# Output of a DFT surrogate (not simulated directly)

With ML-r²SCAN, we obtain for Ba3SiO4 (space group I4/mcm) a shear modulus μ of 33 GPa.
With ML-r²SCAN, we obtain for monoclinic Mg$_{11}$PtY (space group C2/m) a shear modulus μ of 29 GPa.
With ML-GGA-PBEsol, we obtain for orthorhombic GaTiV$_2$ (space group Ama2) a shear modulus μ of 51 GPa.
With ML-r²SCAN, we obtain for CsTi2OSe2 (space group P4/mmm) a shear modulus μ of 35 GPa.
With ML-r²SCAN+rVV10, we obtain for triclinic O$_8$P$_4$Si (space group P1) a shear modulus μ of 16 GPa.
Calculations on tetragonal Fe$_9$NiTi$_2$ (space group P4/mmm) with ML-r²SCAN yield a shear modulus μ of 72 GPa.
Calculations on orthorhombic Fr$_2$Ni$_3$S$_4$ (space group Fmmm) with ML-r²SCAN+rVV10 yield a shear modulus μ of 14 GPa.
With ML-r²SCAN, we obtain for hexagonal HfO$_9$Sn$_3$Sr (space group P$\bar{6}$c2) a shear modulus μ of 50 GPa.
Calculations on tetragonal Ca$_5$Mn$_4$N$_8$O$_{21}$ (space group I4/m) with ML-r²SCAN+U yield a shear modulus μ of 25 GPa.
With ML-r²SCAN, we obtain for monoclinic AsBa$_2$La$_2$NaO$_4$ (space group C2/m) a shear modulus μ of 35 GPa.
With ML-r²SCAN, we obtain for monoclinic Ag$_7$Ga$_{12}$ScZn$_{15}$ (space group C2/m) a shear modulus μ of 25 GPa.
With ML-r²SCAN, we obtain for orthorhombic HfMoNa$_2$O$_{11}$Pa$_2$ (space group Pbcn) a shear modulus μ of 50 GPa.
With ML-r²SCAN, we obtain for hexagonal Hf$_4$Pd$_6$Sb$_3$ZnZr$_2$ (space group P$\bar{6}$m2) a shear modulus μ of 50 GPa.
Calculations on cubic AlH$_6$RhSn (space group F$\bar{4}$3m) with ML-r²SCAN yield a shear modulus μ of 25 GPa.
With ML-r²SCAN+rVV10, we obtain for tetragonal ClO$_2$Si$_2$ (space group I4/mmm) a shear modulus μ of 24 GPa.
With ML-r²SCAN, we obtain for La5FeAgRu2 (space group Cmce) a shear modulus μ of 14 GPa.
Calculations on NbAl2Te8As12Se4 (space group Pbam) with ML-r²SCAN+rVV10 yield a shear modulus μ of 13 GPa.
Calculations on Ca3LaCr2Ti2O12 (space group Pm) with ML-r²SCAN+U yield a shear modulus μ of 107 GPa.
Calculations on rhombohedral S$_{16}$Te$_3$ (space group R$\bar{3}$m) with ML-r²SCAN+rVV10 yield a shear modulus μ of 7 GPa.
With ML-r²SCAN, we obtain for orthorhombic BTiW$_2$ (space group Cmcm) a shear modulus μ of 161 GPa.
With ML-r²SCAN+rVV10, we obtain for La2SbS (space group Pmmn) a shear modulus μ of 38 GPa.
Calculations on CaSn2N2 (space group R-3m) with ML-r²SCAN+D4 yield a shear modulus μ of 29 GPa.
With ML-r²SCAN, we obtain for orthorhombic Ga$_8$La$_{20}$PdZn$_3$ (space group Ima2) a shear modulus μ of 18 GPa.
Calculations on Zr3Al2Co12Rh5 (space group Cmm2) with ML-r²SCAN yield a shear modulus μ of 72 GPa.
Calculations on orthorhombic PdZn (space group Pnma) with ML-GGA-PBEsol yield a shear modulus μ of 46 GPa.
With ML-r²SCAN, we obtain for tetragonal CoFe$_2$RhTi$_2$Zn$_2$ (space group P$\bar{4}$m2) a shear modulus μ of 65 GPa.
With ML-r²SCAN, we obtain for CdGaPS (space group Pca21) a shear modulus μ of 32 GPa.
With ML-r²SCAN, we obtain for triclinic Ge$_2$MgO$_2$S$_3$Sn (space group P$\bar{1}$) a shear modulus μ of 19 GPa.
Calculations on Sr2CuAsTe (space group C2/c) with ML-r²SCAN+rVV10 yield a shear modulus μ of 28 GPa.
With ML-r²SCAN, we obtain for LaMg4Co (space group Pmma) a shear modulus μ of 24 GPa.
With ML-r²SCAN+rVV10, we obtain for orthorhombic Cs$_3$NbTe$_4$ (space group Pnma) a shear modulus μ of 5 GPa.
With ML-r²SCAN, we obtain for MnNbAl10FeMo2 (space group P-4m2) a shear modulus μ of 106 GPa.